Estimates for ideal, clean interfaces

P42/mnm RuO2(101) on P21 Te2O5(001) was studied in ML-r²SCAN+rVV10 (remark: this method failed a lab check: work of separation), where its ideal work of separation equals 1.31 J/m2. Within ML-r²SCAN+rVV10, Mg(0001) on a RbSmO$_2$(10-11) substrate (remark: this method failed a lab check: work of separation) is found to have an ideal work of separation of 0.28 J/m2.